Task: estimate the ML-DFT-r2SCAN result for GaAu3Sc4 (R-3m, #166).
Answer: L* 69.7

Task: estimate the ML-DFT-r2SCAN result for AlPdAu2 (P42/mmc).
Answer: L* 79.1

Q: What does ML-DFT-r2SCAN give for SrGdSn2 (Cmcm)?
A: The L* is 72.9.

Q: What does ML-DFT-r2SCAN give for In3Ag2La (C2/m, #12)?
A: The L* is 83.2.

Task: estimate the ML-DFT-r2SCAN result for Al2NiMg8 (P-3m1, #164).
Answer: L* 90.8

Q: What does ML-DFT-r2SCAN give for La2Hf10Mg3Zr15 (R-3m)?
A: The L* is 81.0.

Q: What does ML-r2SCAN+rVV10 give for CuAg2GeSe4 (I-42m, #121)?
A: The L* is 53.4.

Task: estimate the ML-DFT-r2SCAN result for Rh2B3 (P63/mmc, #194).
Answer: L* 72.3